- PuBrClO (R3m, rhombohedral): ML-r²SCAN+rVV10 hole eff. mass 2.8 m_0